Estimates, from a fitted model

# ML-estimated band gap [eV]; ML-estimated bulk modulus B [gigapascals]; ML-estimated highest phonon frequency [cm⁻¹]; ML-estimated heat conductivity [W/m·K]
Cd<sub>0.71</sub>Hg<sub>0.29</sub>Se (cadmium mercury selenide) 0.95 51 200 1.52
Cs11NaNd3BiCl24 4.48 16.7 270 0.391
InP0.9Sb0.1 1.12 66 320 14.0
MgSr<sub>2</sub>Nb<sub>2</sub>Bi<sub>2</sub>O<sub>11</sub> 3.17 102 830 1.10
Ca<sub>2</sub>Mn<sub>2.97</sub>Mg<sub>0.03</sub>O<sub>8</sub> (calcium manganese magnesium oxide) 1.75 140 670 4.51
K<sub>2</sub>SeO<sub>3</sub> 4.97 24.7 790 1.44
HfSe<sub>2.55</sub>Pt<sub>0.45</sub> 0.79 42.1 230 3.81
LaTa0.06Bi0.94S2O 0.98 65 470 1.60
LuGaSe<sub>3</sub> (lutetium gallium selenide) 2.09 43.0 260 1.43
Ho<sub>0.04</sub>Er<sub>0.96</sub>FeO<sub>3</sub> (holmium erbium iron oxide) 2.08 187 650 4.35
Hg<sub>2.07</sub>Cd<sub>0.93</sub>AgPSe<sub>6</sub> 1.36 38.4 410 0.411
TiGeSe<sub>6</sub> 0.92 29.2 350 1.12
Ba<sub>4</sub>GaAgSe<sub>6</sub> (barium gallium silver selenide) 2.31 42.4 230 0.65
Zr<sub>3</sub>Ge<sub>5</sub>Te<sub>13</sub>Se 0.52 28.5 260 0.92
Cd<sub>0.82</sub>Hg<sub>0.18</sub>Se (cadmium mercury selenide) 1.03 52 200 1.60
Ag<sub>1.8</sub>Na<sub>1.2</sub>YCl<sub>6</sub> (silver sodium yttrium chloride) (R-3) 4.30 23.4 280 0.474
Na<sub>2</sub>Ga<sub>2</sub>SiS<sub>6</sub> (Cc) 3.66 29.4 550 1.40
Na<sub>2</sub>Cd<sub>5</sub>P<sub>4</sub> (sodium cadmium phosphide) 1.10 49.5 270 2.09
K3Li4Ho0.7Dy6.3O14 5.71 94 610 2.37
Cd<sub>0.98</sub>Zn<sub>0.02</sub>Se (cadmium zinc selenide) 1.74 53 200 5.2
Ga1.95Cu0.1Se2.9 2.01 44.6 290 2.14
Cs<sub>2</sub>NaFeBr<sub>6</sub> (cesium sodium iron bromide) (Fm-3m) 1.76 18.1 220 0.75
BaLaCuSe<sub>3</sub> (barium lanthanum copper selenide) (Pnma) 2.05 46.6 200 1.02
BaKS<sub>3</sub>Y 3.69 44.1 280 2.26
K<sub>4.85</sub>Rb<sub>0.15</sub>SnSb<sub>3</sub> (potassium rubidium tin antimonide) 0.79 16.8 200 0.70
InP0.95Sb0.05 1.23 67 320 20.9
Al0.98In0.02N 5.78 207 770 52
CsSnI2Cl 1.55 16.5 110 0.447
TmV0.85As0.15O4 3.60 142 910 5.9
RbV<sub>2</sub>I<sub>3</sub>O<sub>13</sub> 2.25 31.9 960 1.10
Rb<sub>0.1</sub>K<sub>0.9</sub>SrPSe<sub>4</sub> 2.76 20.7 440 0.91
CsO4SrV 3.80 45.8 900 1.56